## amorphous As<sub>23</sub>S<sub>44</sub>Se<sub>33</sub>
ML-DFT-r2SCAN results
remark: a learned potential made the glass
static relative permittivity ε<sub>r</sub>: 7.9

## amorphous Ti61La26Nb13 oxide
ML-r2SCAN+rVV10 results
remark: a learned potential made the glass
E: 103 GPa

## PtSc on an a-ZrO<sub>2</sub> substrate
ML-DFT-r2SCAN results
remark: a learned potential made the glass; this method failed a lab check
gate electrode EWF: 3.67 eV

## Y<sub>5</sub>Bi<sub>5</sub>TeSe (space group No. 186)
ML-r2SCAN+rVV10 results
bulk modulus B<sub>0</sub>: 58 GPa

## Mo2C on diamond(111)
ML-r2SCAN with HSE06 band edges results
remark: this method failed a lab check
Φ<sub>Bn</sub>: 4.31 eV

## K<sub>3</sub>Ra<sub>2</sub>AmO<sub>6</sub> (space group No. 12)
ML-DFT-r2SCAN results
effective mass of holes: 6.8 m_e

## La<sub>2</sub>ZnNi<sub>3</sub>Rh<sub>3</sub> (space group No. 162)
ML-DFT-r2SCAN results
room-temperature resistivity: 53 μΩ·cm

## Lu<sub>2</sub>BeO<sub>4</sub> (10-1) surface (space group No. 14)
ML-DFT-r2SCAN results
ionization potential: 5.75 eV